These calculated values have been blurred a little, so none is exact.

Within approximate DFT (r2SCAN), the segregation energy from bulk Si₀.₇₅Ge₀.₂₅ for substitutional Tl on Ge or Si sites at the Si₀.₇₅Ge₀.₂₅/Si(001) interface (1.69×10¹⁴ per cm²) (remark: the alloy is an ordered stand-in) comes to about 0.06 eV.
Note on a N–N defect pair (N_{P}–N_{P}) in zinc-blende InP: E_rel (lowest found at r = 5.91 Å, q = 0, zero at the nearest pair) with approximate DFT (r2SCAN) is about -0.11 eV.
In this work, the p-type Schottky barrier for the YGe/GaAs(110) interface (remark: this method failed its lab check) at the approximate r2SCAN with HSE06 band edges level is 1.58 eV.
With the approximate HSE06 with spin–orbit coupling functional, the segregation energy with respect to a bulk site for P-doped a-Ti₀.₅₀(Si,Ge)0.50/Si₀.₅Ge₀.₅ contact sample 6 (dopant on Si site 3, layer 1, coordination: 4 Ti + 2 Si) works out to about -1.51 eV.
The segregation energy from bulk AlAs for O substituting for As at the AlAs/GaAs(001) heterointerface (1.56×10¹⁴ per cm²) (remark: a nearly equal site gives another shift), according to approximate hybrid DFT (HSE06), is about -0.01 eV.
Entry for vacancy-mediated Hf diffusion on the In sublattice in In1 P1 (F4̄3m, No. 216, zinc-blende, 2- charge state): approximate DFT (r2SCAN) 3D migration barrier = about 1.66 eV.
For a Ti–N defect pair (Ti_{Mg}–N_{O}) in B1 MgO, the approximate PBE0 charge-state transition level (2+/+) referenced to the VBM is 1.02 eV.
For a H–H defect pair (Hᵢ–Hᵢ) in w-AlN, the approximate hybrid DFT (HSE06) binding energy Eb for neutral pair from neutral constituents (isolated defects minus complex) is about 3.5 eV.
Next is a F–Ba defect pair (F_{O}–Ba_{Hf}) in monoclinic HfO₂ (P2₁/c, No. 14), where approximate DFT (r2SCAN) puts the E_rel (lowest found at r = 3.92 Å, q = -1, zero at the nearest pair) at about 0.75 eV.
Question: For a Ga–Zn defect pair (Gaᵢ–Zn_{Ga}) in wurtzite GaN (remark: Zn_Ga–Ga_i(0) has rearranged away from the named sites), what is the binding energy Eb for Zn_{Ga}′ + Gaᵢ• ⇌ (Zn_{Ga}–Gaᵢ)× (isolated defects minus complex) in approximate hybrid DFT (HSE06)? Answer: about 0.76 eV.
The approximate r2SCAN with HSE06 band edges p-type Schottky barrier for the RhTe₂/ZnO(101̄0) interface (remark: this method failed its lab check) is about 1.7 eV.
Turning to the NbIr/H-terminated diamond(111) interface (remark: this method failed its lab check), the approximate r2SCAN with HSE06 band edges p-type Schottky barrier amounts to 1.11 eV.
For interstitial Zr (Zrᵢ) diffusion in F3 Y1 (Pnma, No. 62, orthorhombic, 4+ charge state) (remark: The lowest form's or the saddle's largest moves, in the smaller cell and then in HSE06, add up to over 0.8 Å, so HSE06's value is less sure), approximate DFT (r2SCAN) gives the upper bound on the 3D migration barrier as about 1.83 eV.
For reference, the approximate DFT (r2SCAN) charge-state transition level (0/-) referenced to the VBM for a Zr–Hf defect pair (Zr_{Si}–Hf_{Si}) in alpha-quartz SiO₂ (P3₂21, No. 154) is 6.06 eV.
In the approximate DFT (r2SCAN) description of crystalline TaAlN₂ on top of amorphous ZrO₂, interfacial oxygen 2 nm⁻² (remark: a learned potential made the glass), the unrelaxed W_sep is about 3.25 J m⁻².
